Q: What does ML-DFT (r2SCAN) give for the neutral francium vacancy (VFr) in Ba2 Fr5 S6 Y1 (C2/m) (μ_Fr at the Fr-rich limit)?
A: The formation enthalpy is 2.82 eV.

Q: What does ML-DFT (r2SCAN) give for the neutral scandium vacancy (VSc) in N2 O1 Sc3 (Immm) (μ_Sc at the Sc-rich limit)?
A: The formation enthalpy is 3.11 eV.

Q: What does ML-r2SCAN+rVV10 give for a neutral N vacancy in Sr3InSbN2 (P212121) (N-rich)?
A: The formation enthalpy is 1.12 eV.

Q: What does ML-r2SCAN+U give for the neutral fluorine vacancy (Vac_F) in Al1 F13 Fe1 V3 (P-3m1) (μ_F at the F-rich limit)?
A: The formation enthalpy is 5.91 eV.